Output of a DFT surrogate for real and hypothetical materials.

Within ML-r²SCAN+D3, a-S-Se-Ga (34 at.% Se and 12 at.% Ga, balance S) (remark: a learned potential made the glass) is found to have an energy of formation per atom of -0.11 eV per atom.
Within ML-HSE06+SOC, the InAsP (P fraction 0.5)–InGaAs (In fraction 0.8125) heterointerface on a (001) AlSb substrate (remark: this method failed a lab check) is found to have a CBO (second layer relative to the first layer) of -0.23 eV.
Within an ML model of a learned potential, a-Te-Ge-Si (17 at.% Ge and 13 at.% Si, balance Te) is found to have a ρ_mass of 4.90 g/cm3.
Within ML-r²SCAN+rVV10 with HSE06 band edges, L12 HfIr3 (110)/tetragonal SnO2 (110) (remark: this method failed a lab check) is found to have a Schottky barrier to the conduction band of -0.20 eV.
Within ML-r²SCAN+rVV10, the Bi (01-12)/monolayer HfSe2 junction is found to have an unrelaxed work of adhesion of 0.34 J/m2.
bilayer VPO4 was studied in ML-r²SCAN+rVV10 (remark: this method failed a lab check), where its reversible work of separation per unit interface area equals 0.380 J/m2.
CrSnMo2SO11 (P42nm) (at 300 K) was studied in ML-r²SCAN+U, where its isotopically pure lattice thermal conductivity equals 7.3 W/mK.
Within ML-r2SCAN meta-GGA, a-SiO2/(Ac,Gd)Ox/a-HfO2 (Ac:Gd = 75:25 in the interlayer) (remark: a learned potential made the glass; this method failed a lab check; the HfO2 is largely crystalline) is found to have a ΔVT of -0.579 V.
Within ML-r2SCAN meta-GGA, the W_Cd–Cd_W double antisite in magnesium cadmium tungsten nitride (MgCd3W4N8) (#38) (charge: 0) is found to have an E_f (close antisite pair) of 5.27 eV.
Zn2TeSe (#8) was studied in ML-r²SCAN+rVV10, where its shear modulus μ equals 27.2 GPa.
The (11-20) surface of MgP2Te (#160) was studied in ML-r²SCAN+rVV10, where its work function equals 4.73 eV.
Within ML-r2SCAN meta-GGA, ThAu3 (P-42m) is found to have an intrinsic resistivity at 300 K of 28.5 micro-ohm cm.
amorphous As43La22Y19Ti16 oxynitride with 31% N was studied in an ML model of a learned potential, where its ρ_mass equals 4.98 g/cm3.
SrCu3Ge4O12 (#204) was studied in ML-r2SCAN meta-GGA, where its CBM effective mass equals 7.4 m₀.
amorphous zirconium silicon hafnium oxide (Zr0.55Si0.4Hf0.05O2) was studied in ML-r²SCAN with HSE06's shift (remark: a learned potential made the glass; this method failed a lab check), where its predicted Tauc-plot optical bandgap equals 5.44 eV.
Within ML-r2SCAN meta-GGA, Y2Cu3Zn5 intermetallic (#20) is found to have a plasma energy of 4.23 eV.